Within ML-HSE06+SOC, the junction between Al0.375Ga0.625As0.0625Sb0.9375 and In0.125Al0.75Ga0.125As0.0625P0.0625Sb0.875, strained to In0.25Al0.75Sb (001) (remark: this method failed a lab check) is found to have a conduction band step from Al0.375Ga0.625As0.0625Sb0.9375 to In0.125Al0.75Ga0.125As0.0625P0.0625Sb0.875 of 0.27 eV. the junction between Al0.0625In0.9375P and indium arsenide, strained to InAs (001) was studied in ML-HSE06+SOC (remark: this method failed a lab check), where its conduction band step from In0.9375Al0.0625P to InAs equals -0.53 eV. the junction between Si0.21875Ge0.65625Sn0.125 and germanium, strained to Ge (110) was studied in ML-HSE06+SOC (remark: this method failed a lab check), where its conduction band step from Si0.21875Ge0.65625Sn0.125 to Ge equals 0.06 eV. Within ML-HSE06+SOC, the junction between Ga0.375Al0.625As and gallium phosphide, strained to GaAs (001) (remark: this method failed a lab check) is found to have a conduction band step from Al0.625Ga0.375As to GaP of -0.27 eV. the junction between Al0.1875In0.8125As and In0.625Al0.375As0.75Sb0.25, strained to GaSb (001) was studied in ML-HSE06+SOC (remark: this method failed a lab check), where its conduction band step from In0.8125Al0.1875As to In0.625Al0.375As0.75Sb0.25 equals 0.29 eV. the junction between In0.4375Ga0.5625As0.625P0.375 and In0.625Al0.1875Ga0.1875P, strained to GaAs (001) was studied in ML-HSE06+SOC (remark: this method failed a lab check), where its conduction band step from In0.4375Ga0.5625As0.625P0.375 to In0.625Al0.1875Ga0.1875P equals 0.34 eV. GaAs0.25P0.75/AlP0.9375Sb0.0625 on GaAs(110) was studied in ML-HSE06+SOC (remark: this method failed a lab check), where its conduction band step from GaAs0.25P0.75 to AlP0.9375Sb0.0625 equals -0.35 eV. InAs/MgSe0.5Te0.5 on MgSe0.5Te0.5(001) was studied in ML-HSE06+SOC (remark: this method failed a lab check), where its conduction band step from InAs to MgSe0.5Te0.5 equals 1.62 eV. Within ML-HSE06+SOC, the junction between Al0.1875Ga0.8125As0.375Sb0.625 and GaSb0.875P0.125, strained to GaSb (001) (remark: this method failed a lab check) is found to have a conduction band step from Al0.1875Ga0.8125As0.375Sb0.625 to GaP0.125Sb0.875 of 0.10 eV. Within ML-HSE06+SOC, the junction between Al0.25In0.75P and In0.375Al0.625As0.6875Sb0.3125, strained to In0.875Al0.125As (001) (remark: this method failed a lab check) is found to have a conduction band step from In0.75Al0.25P to In0.375Al0.625As0.6875Sb0.3125 of 0.17 eV. the junction between gallium arsenide and Ga0.875Al0.125P, strained to InP (001) was studied in ML-HSE06+SOC (remark: this method failed a lab check), where its conduction band step from GaAs to Al0.125Ga0.875P equals 0.15 eV. Within ML-HSE06+SOC, the junction between Al0.9375In0.0625As and AlP0.75As0.25, strained to Ge (110) (remark: this method failed a lab check) is found to have a conduction band step from In0.0625Al0.9375As to AlAs0.25P0.75 of -0.23 eV. Within ML-HSE06+SOC, the junction between gallium phosphide and In0.0625Ga0.9375As0.5P0.5, strained to GaP0.9375Sb0.0625 (110) (remark: this method failed a lab check) is found to have a conduction band step from GaP to In0.0625Ga0.9375As0.5P0.5 of -0.09 eV. Within ML-HSE06+SOC, the junction between Ge0.03125Si0.96875 and Ge0.1875Si0.8125, strained to Si (001) (remark: this method failed a lab check) is found to have a conduction band step from Si0.96875Ge0.03125 to Si0.8125Ge0.1875 of 0.05 eV. Within ML-HSE06+SOC, the junction between germanium and GaSb0.125P0.875, strained to Si0.6875Ge0.3125 (001) (remark: this method failed a lab check) is found to have a conduction band step from Ge to GaP0.875Sb0.125 of 0.05 eV. Within ML-HSE06+SOC, the junction between Mg0.75Zn0.25S and ZnSe0.5625S0.4375, strained to AlP (001) (remark: this method failed a lab check) is found to have a conduction band step from Zn0.25Mg0.75S to ZnS0.4375Se0.5625 of -0.23 eV. Within ML-HSE06+SOC, Si0.1875Ge0.8125/ZnS on Zn0.875Cd0.125S(001) (remark: this method failed a lab check) is found to have a conduction band step from Si0.1875Ge0.8125 to ZnS of 0.25 eV. Within ML-HSE06+SOC, In0.625Al0.1875Ga0.1875As/GaSb on InAs(110) (remark: this method failed a lab check) is found to have a conduction band step from In0.625Al0.1875Ga0.1875As to GaSb of 0.85 eV. Within ML-HSE06+SOC, GaP0.5625Sb0.4375/Al0.5Ga0.5As on MgS(110) (remark: this method failed a lab check) is found to have a conduction band step from GaP0.5625Sb0.4375 to Al0.5Ga0.5As of 0.13 eV. Within ML-HSE06+SOC, the junction between AlSb0.4375As0.5625 and GaSb0.25As0.75, strained to GaAs (001) (remark: this method failed a lab check) is found to have a conduction band step from AlAs0.5625Sb0.4375 to GaAs0.75Sb0.25 of 0.01 eV. Within ML-HSE06+SOC, the junction between gallium arsenide and GaSb0.5P0.5, strained to InP (001) (remark: this method failed a lab check) is found to have a conduction band step from GaAs to GaP0.5Sb0.5 of 0.49 eV. Within ML-HSE06+SOC, the junction between InP0.5As0.5 and gallium phosphide, strained to GaSb (001) (remark: this method failed a lab check) is found to have a conduction band step from InAs0.5P0.5 to GaP of 0.10 eV. Within ML-HSE06+SOC, the junction between Sn0.0625Si0.9375 and Ge0.59375Si0.40625, strained to Si0.25Ge0.75 (001) (remark: this method failed a lab check) is found to have a conduction band step from Si0.9375Sn0.0625 to Si0.40625Ge0.59375 of 0.40 eV. the junction between ZnTe0.0625Se0.9375 and zinc selenide, strained to GaAs0.5625Sb0.4375 (001) was studied in ML-HSE06+SOC (remark: this method failed a lab check), where its conduction band step from ZnSe0.9375Te0.0625 to ZnSe equals 0.00 eV. Within ML-HSE06+SOC, the junction between Ga0.25In0.75P and Al0.9375In0.0625As, strained to InP (001) (remark: this method failed a lab check) is found to have a conduction band step from In0.75Ga0.25P to In0.0625Al0.9375As of 0.33 eV. In0.0625Ga0.9375N/GaN on AlN(0001) was studied in ML-HSE06+SOC (remark: this method failed a lab check), where its conduction band step from In0.0625Ga0.9375N to GaN equals 0.21 eV. the junction between In0.25Ga0.75As0.125P0.875 and Al0.4375In0.5625P, strained to ZnTe (110) was studied in ML-HSE06+SOC (remark: this method failed a lab check), where its conduction band step from In0.25Ga0.75As0.125P0.875 to In0.5625Al0.4375P equals 0.43 eV. Within ML-HSE06+SOC, MgS/Cd0.375Mg0.625S0.75Se0.25 on Ge(110) (remark: this method failed a lab check) is found to have a conduction band step from MgS to Cd0.375Mg0.625S0.75Se0.25 of -0.68 eV. the junction between germanium and Al0.25Ga0.75P0.6875Sb0.3125, strained to Ge (110) was studied in ML-HSE06+SOC (remark: this method failed a lab check), where its conduction band step from Ge to Al0.25Ga0.75P0.6875Sb0.3125 equals 0.23 eV. Within ML-HSE06+SOC, the junction between In0.625Al0.25Ga0.125As and Ga0.0625In0.9375As, strained to ZnTe (001) (remark: this method failed a lab check) is found to have a conduction band step from In0.625Al0.25Ga0.125As to In0.9375Ga0.0625As of -0.33 eV. Within ML-HSE06+SOC, Sn/Si0.03125Ge0.96875 on Si(001) (remark: this method failed a lab check) is found to have a conduction band step from Sn to Si0.03125Ge0.96875 of 0.14 eV. Within ML-HSE06+SOC, the junction between Al0.25In0.75P and Cd0.9375Mg0.0625S0.75Te0.25, strained to InP (001) (remark: this method failed a lab check) is found to have a conduction band step from In0.75Al0.25P to Cd0.9375Mg0.0625S0.75Te0.25 of -0.50 eV.